Surrogate-model predictions

{"formula": "tetragonal Fe2B(001)/tetragonal NiSi3P4(102) interface", "xc": "ML-r2SCAN+rVV10", "remark": "this method failed a lab check: work of separation", "work of separation [J/m²]": 3.05}
{"formula": "TiSi2(111) [Fddd]/tetragonal TaAs(001) interface", "xc": "ML-r2SCAN+rVV10", "work of separation [J/m²]": 3.88}
{"formula": "Ta2C(0001) (anti-CdI2 structure) covered by Sr(111)", "xc": "ML-r2SCAN+rVV10", "remark": "this method has passed no lab check, and failed one on pairs that react", "work of separation [J/m²]": 2.04}
{"formula": "La-terminated La2SiO5(010) (X1 oxyorthosilicate structure) covered by Ni(111)", "xc": "ML-r2SCAN+rVV10", "remark": "this method failed a lab check: a work of adhesion's change between two substrates", "work of separation [J/m²]": 1.28}
{"formula": "Ba(110) on Zr-ended Zr2SnC(0001) (211 MAX structure)", "xc": "ML-r2SCAN+rVV10", "remark": "this method has passed no lab check, and failed one on pairs that react", "work of separation [J/m²]": 1.59}
{"formula": "cubic TiC(100)/orthorhombic GeSe(001) interface", "xc": "ML-r2SCAN+rVV10", "remark": "this method failed a lab check: work of separation", "work of separation [J/m²]": 0.71}
{"formula": "face-centered cubic Rh(110)/monoclinic MoO2(10-1) interface", "xc": "ML-r2SCAN+rVV10", "work of separation [J/m²]": 2.5}
{"formula": "P42/mnm IrO2(110) on P63/mmc Ta2AlC(0001)", "xc": "ML-r2SCAN+rVV10", "work of separation [J/m²]": 5.03}